Machine-learning estimates (not first-principles results)

According to ML-r2SCAN with HSE06 band edges, interstitial O in CaAl2O4 [Cmcm] (remark: further charges may be stable) has a transition level ε(+/0) measured from the VBM of 1.0 eV.
According to ML-r2SCAN with HSE06 band edges, fluorine incorporated on the sulfur sublattice (F_S) in MgS [R3m] (remark: further charges may be stable) has a transition level ε(+/0) measured from the VBM of 3.7 eV.
According to ML-r2SCAN with HSE06 band edges, carbon incorporated on the boron sublattice (C_B) in BPO₄ [I-4] (remark: further charges may be stable) has a transition level ε(+/0) measured from the VBM of 5.5 eV.
According to ML-HSE06 hybrid DFT, tellurium incorporated on the magnesium sublattice (Te_Mg) in Sn₂BeMgAs₄ [I-4] (remark: further charges may be stable) has a transition level ε(+/0) measured from the VBM of 0.8 eV.